Estimates for ideal, clean interfaces

Q: What does ML-r2SCAN+rVV10 give for Hf₂S (0001) deposited on YZn (100)?
A: The W_sep is 3.22 J m-2.

Q: What does ML-r2SCAN+rVV10 give for Immm Nb3B4(001) on C2/c LuNbO4(010) (remark: this method failed a lab check: work of separation)?
A: The W_sep is 1.79 J m-2.

Task: estimate the ML-r2SCAN+rVV10 result for RuO₂ (101) deposited on YPo (100).
Answer: W_sep 2.83 J m-2

Task: estimate the ML-r2SCAN+rVV10 result for Fd-3m Ge(100) on F-43m ErAuSn(110).
Answer: W_sep 1.95 J m-2

Q: What does ML-r2SCAN+rVV10 give for Li₂Te (110) deposited on LaTaO₄ (100)?
A: The W_sep is 0.75 J m-2.

Q: What does ML-r2SCAN+rVV10 give for Fm-3m Al(110) on I4/mcm Ir3Si(110)?
A: The W_sep is 5.39 J m-2.

Q: What does ML-r2SCAN+rVV10 give for BaNiO₃ (101̄0) deposited on BaAgSb (0001)?
A: The W_sep is 1.15 J m-2.

Q: What does ML-r2SCAN+rVV10 give for Ru (0001) deposited on MgBe₂N₂ (101̄1) (remark: this method failed a lab check: work of separation)?
A: The W_sep is 1.58 J m-2.

Q: What does ML-r2SCAN+rVV10 give for MnIr (112) deposited on Pt₂B (0001)?
A: The W_sep is 3.89 J m-2.

Q: What does ML-r2SCAN+rVV10 give for YCuS₂ (100) deposited on Ba₄Ta₂O₉ (101̄0)?
A: The W_sep is 0.84 J m-2.

Q: What does ML-r2SCAN+rVV10 give for Ru (101̄0) deposited on Y₂C₃ (100)?
A: The W_sep is 3.24 J m-2.

Task: estimate the ML-r2SCAN+rVV10 result for Pa-3 PdSb2(100) on Pmmn CuTe(001).
Answer: W_sep 0.36 J m-2